These calculated values have been blurred a little, so none is exact

m-HfO2, complex of tin at a hafnium site and a tungsten atom occupying a hafnium site
functional: approximate HSE06
binding energy of the pair in charge state -3: -0.53 eV

4H-SiC (space group P63mc), Sc on Si's site next to Si on C's site
functional: approximate HSE06
energy gain upon Sc_Si(-1) + Si_C(0) → Sc_Si–Si_C(-1): -0.1 eV

α-Al2O3, 1NN complex of C occupying one Al site with Y at a site normally held by Al
functional: approximate HSE06
remark: C_Al–Y_Al(-4) has rearranged away from the named sites; the host may rearrange around C_Al–Y_Al(-4); the host may rearrange around C_Al(-3)
binding energy of the pair in charge state -4: 2.62 eV

wurtzite GaN, Li on Ga's site next to P on N's site
functional: approximate HSE06
remark: Li_Ga–P_N(+4) can rearrange into a lower defect; Li_Ga–P_N(+4) has rearranged away from the named sites; Li_Ga–P_N(+2) can rearrange into a lower defect; Li_Ga–P_N can rearrange into a lower defect
transition level for +4/+2 relative to the VBM: -0.37 eV